Values estimated by a neural network for known or invented materials

[ML-r2SCAN+U] NiTiF₆ [R-3], (10-17) face: E_vac − E_VBM = 9.0 eV
[ML-r²SCAN] Sn [I4₁/amd], dilute Co solute: solution energy relative to the elemental solute = 1.3 eV
[ML-r2SCAN+rVV10] Nb₂AgS₄ (2L) (remark: this method failed a lab check): work of separation = 0.41 J/m2
[ML-r2SCAN+rVV10] orthorhombic BaAu₂P₄(001) on monoclinic In₆S₇(001) (remark: this method failed a lab check): work of separation = 0.7 J/m2
[ML-r²SCAN] Ce₄Ge₂Cl₅ [Immm]: electron-phonon resistivity at 300 K = 98 micro-ohm cm
[ML-HSE06] NiPdF6 [R-3], (0001) surface, from the bulk band edges: E_vac − E_VBM = 11.3 eV
[ML-r²SCAN] Na3Cr2TiSe6 [I-42m], (001) surface: E_vac − E_VBM = 3.1 eV
[ML-r²SCAN] Fe₄GaSe₈ [F-43m], (210) face: workfunction = 5.4 eV
[ML-GGA-PBEsol] TiNbGe₄ [P4/mmm]: modulus of rigidity (G) = 100 GPa
[ML-r2SCAN+rVV10 with HSE06 band edges] Si₂Se₃S [Cm], substitutional hydrogen on the sulfur site (remark: further charges may be stable): ε(+/0) − Ev = 1.1 eV
[ML-r2SCAN on a learned potential's paths] BaPdSc₂O₆ [C2/m], vacancy-mediated palladium self-diffusion, ion charge: 2, path: the easiest: migration energy = 2.3 eV
[ML-r²SCAN] Lu₈ZnBi₁₂Ru₃ [P-3m1]: modulus of rigidity (G) = 23 GPa
[ML-r²SCAN] Fe₃Al [I-43d], (100) face: γ_surf = 2.2 J/m2
[ML-r2SCAN+rVV10 with HSE06 band edges] Mg3CdSb8 [C222], Li on Mg's site (remark: further charges may be stable): ε(0/-) − Ev = 0.0 eV
[ML-r2SCAN with HSE06 band edges] Cu₃Se₂/GaN(000-1) interface (remark: this method failed a lab check): φBn = 2.3 eV
[ML-r2SCAN+rVV10 with HSE06 band edges] orthorhombic Ge₂ON₂(110) grown on cubic PbS(100): valence-band offset (Ge₂ON₂ minus PbS) = -2.3 eV
[ML-r2SCAN+rVV10] Cs₄TaVAg₂Se₈ [C222], at 300 kelvin: κ_lat without phonon-isotope scattering = 0.4 W/m·K
[ML-r2SCAN+rVV10] amorphous Au68Hf32 oxide (remark: a learned potential made the glass): formation energy = -1.8 eV atom⁻¹
[ML-HSE06 + SOC] AlAs/AlGaAs (31.25% Al) heterojunction, pseudomorphic on InP(001) (remark: this method failed a lab check): conduction-band offset (Al₀.₃₁₂₅Ga₀.₆₈₇₅As minus AlAs) = -0.1 eV
[ML-r2SCAN with HSE06's shift] amorphous SiO₂-K₂O-GeO₂ (25 mol% K₂O and 18.7 mol% GeO₂, balance SiO₂) (remark: a learned potential made the glass; this method failed a lab check): predicted Tauc-plot optical bandgap = 5.2 eV
[ML-r²SCAN] Al₂Rh [C2/m], (11-2) face: workfunction = 4.6 eV
[ML-r²SCAN] K2LiAl3V4O12 [Cc]: predicted energy gap = 0.6 eV
[ML-r2SCAN+rVV10] amorphous Bi₀.₇₃Al₀.₁₉Zr₀.₀₈OxNy (N/(N+O) = 0.41) (remark: a learned potential made the glass): modulus of elasticity = 62 GPa
[ML-r²SCAN] KBi(SO₄)Br₂ [P2₁2₁2₁]: electron effective mass m* = 3 mₑ
[ML-r²SCAN] Cu₂FeGeTe₄ [I-42m], neutral tellurium monovacancy, μ_Te at the Te-rich limit: formation enthalpy = 2.1 eV
[ML-r²SCAN] Cu2Sn3O8 [C2/m], at 300 K: κ_lat without phonon-isotope scattering = 11 W/m·K
[ML-r²SCAN] ZnFeGaO₄ [P4₁22] (remark: without LO-TO splitting): maximum zone-center phonon frequency (no LO-TO splitting) = 684 cm⁻¹
[ML-r2SCAN with hybrid band edges] GaN covered by a-Ta₀.₈Ga₀.₂O₂.₃ (remark: a learned potential made the glass; this method failed a lab check): conduction-band offset (Ta₀.₈Ga₀.₂O₂.₃ minus GaN) = 1.4 eV
[ML-r2SCAN+rVV10 with HSE06 band edges] B-type pentoxide-structured Nb₂O₅(110) with a Ni(111) overlayer: φBn = 1.1 eV
[ML-r²SCAN] amorphous ZrO₂-BaO (36 mol% BaO, balance ZrO₂) (remark: a learned potential made the glass): low-frequency dielectric constant = 19
[ML-HSE06 + SOC] In0.25Ga0.75As0.6875Sb0.3125/In0.625Al0.375As0.4375P0.5625 on InAs(110) (remark: this method failed a lab check): conduction-band offset (In₀.₆₂₅Al₀.₃₇₅As₀.₄₃₇₅P₀.₅₆₂₅ minus In₀.₂₅Ga₀.₇₅As₀.₆₈₇₅Sb₀.₃₁₂₅) = 0.4 eV
[ML-r2SCAN+rVV10] Sn₃O₂F₂ [P2₁/m], at 300 kelvin: κ_lat without phonon-isotope scattering = 2.0 W/m·K